Predictions of a model fitted to DFT for known or invented materials (not simulated directly):

ML-r²SCAN run on Sc4Ti4Nb2Cr8C15 (C2/m) finished: electron-phonon resistivity at 300 K = 100 μΩ·cm
ML-r²SCAN run on BaMg4Sn3 intermetallic (#123) finished: enthalpy of formation = -0.46 eV/atom
ML-r²SCAN+D4 run on zinc tungsten oxide Zn2WO8 (#12) finished: estimated band gap E_g = 2.06 eV
ML-r²SCAN run on Ba7TiB2N8 (#160), temperature: 300 finished: directionally averaged lattice thermal conductivity κ_l at 300 K for a monoisotopic composition (Peierls–Boltzmann equation, r2SCAN) = 1.08 W m⁻¹ K⁻¹
ML-r²SCAN run on LaSn2F2 (I4mm) finished: estimated band gap E_g = 0.00 eV
ML-r²SCAN run on K2MgHfO4 (P2/m) finished: effective mass of holes = 2.02 m_0
ML-r²SCAN+rVV10 run on melt-quenched amorphous Sn0.41Mg0.3In0.29O1.555 (remark: a learned potential made the glass) finished: energy of formation = -2.04 eV/atom
ML-HSE06 + SOC run on InP/In0.3125Al0.5Ga0.1875As heterostructure on a (110) GaAs0.6875Sb0.3125 substrate (remark: this method failed a lab check) finished: valence band lineup (InP measured from In0.3125Al0.5Ga0.1875As) = -0.12 eV